Neural-network predictions for real and hypothetical materials:

SnO₂(101) with a SrTiO₃(100) overlayer, fit 3 by ML-r2SCAN+rVV10 with HSE06 band edges → valence band step from SnO₂ to SrTiO₃ 0.58 eV